ML-r2SCAN+U and HSE06 gives zinc manganese iron oxide (Zn₃MnFe₈O₁₆) (space group P-4m2, tetragonal) an ε_∞ of 4.8. ML-PBEsol+U gives strontium rhodium ruthenium oxide (SrRhRuO₆) (space group P312, trigonal) a static relative permittivity of 25. ML-r2SCAN gives the (10-11) facet of gallium aluminum oxide (Ga₂Al₄O₉) (space group P-3c1, trigonal) (from the bulk band edges) an ionisation energy of 8.3 eV. ML-r2SCAN with hybrid band edges gives an a-Be₀.₆Ge₀.₄O₁.₂La₀.₁₃ gate dielectric on InAs (remark: a learned potential made the glass; this method failed a lab check) a conduction-band edge of Be₀.₆Ge₀.₄O₁.₂La₀.₁₃ above that of InAs of 3.1 eV. ML-HSE06+SOC predicts that the In₀.₁₈₇₅Al₀.₈₁₂₅As₀.₄₃₇₅Sb₀.₅₆₂₅–InP heterointerface (substrate: InP(110)) (remark: this method failed a lab check) has a conduction-band edge of InP above that of In₀.₁₈₇₅Al₀.₈₁₂₅As₀.₄₃₇₅Sb₀.₅₆₂₅ of -0.6 eV. ML-r2SCAN+rVV10 gives K2HfI2Cl4 (space group P2/c) a K_0 of 15 GPa. ML-HSE06 predicts that BaCaZn2Si2 (space group P-3m1) has a predicted E_g of 0.0 eV. ML-r2SCAN+rVV10 gives WSSe monolayer (S side down) contacted by Al(110) a work of separation without relaxation of 0.6 J m⁻². ML-r2SCAN gives the (001) surface of V4W5Mo4 (space group C2/m) a surface energy γ of 3.4 J m⁻². ML-r2SCAN with HSE06 band edges gives F at the O position in vanadium tungsten oxide (V₂WO₈) (space group Cm, monoclinic) (remark: further charges may be stable) an ε(+1/0) − E_v of 2.3 eV. ML-r2SCAN+rVV10 predicts that K₂PBr₅ (space group P2₁/c, monoclinic) has an electron effective mass m* of 1.7 mₑ. ML-HSE06 predicts that cesium protactinium fluoride (CsPaF₆) (space group R-3, rhombohedral) has a predicted E_g of 7.0 eV. ML-r2SCAN+rVV10 predicts that amorphous La54Si33Nb13 oxide (remark: a learned potential made the glass) has a Young's modulus of 77 GPa. ML-r2SCAN+rVV10 gives the GdGaO₃(110)/PbS(100) interface (remark: this method failed a lab check) a work of separation W_sep of 0.8 J m⁻². ML-r2SCAN+U+rVV10 predicts that yttrium iron bromide (YFe₂Br₈) (space group Cm, monoclinic) has an electron effective mass m* of 22 mₑ. ML-r2SCAN predicts that Lu3Si5 on In2AsP(110) has a γ_int of 0.0 J m⁻². ML-r2SCAN+rVV10 gives amorphous Ta65Y19Ga16 oxide (remark: a learned potential made the glass) a dens. of 7.0 g/cc. ML-HSE06+D3 gives BeMgTi2As4 (space group I-42m) a predicted E_g of 0.4 eV. ML-r2SCAN, quasi-harmonic to first order gives Ti3NbGe2 (space group Pm) a r²SCAN orientation-averaged coefficient of linear thermal expansion at 300 K of 8 ×10⁻⁶ K⁻¹. ML-r2SCAN with HSE06 band edges predicts that Au at the P position in Zn₂GeP₄ (space group Pnma, orthorhombic) (remark: further charges may be stable) has an acceptor ionization energy (0/-1) of 0.7 eV. ML-r2SCAN predicts that cesium sodium lithium hydride (CsNa₂LiH₄) (space group Cmcm, orthorhombic) has a static relative permittivity of 8. ML-r2SCAN gives the Mn-Fe-Co-Ga compound MnFeCo₃Ga (space group P3m1, trigonal) a formation energy from the elements of -0.2 eV/atom. ML-r2SCAN predicts that amorphous Al61Mo30Pb9 oxide (remark: a learned potential made the glass) has a dielectric constant κ (static) of 11. ML-r2SCAN gives nickel palladium antimonide (Ni₂Pd₇Sb) (space group P4/nmm, tetragonal) a predicted E_g of 0.0 eV.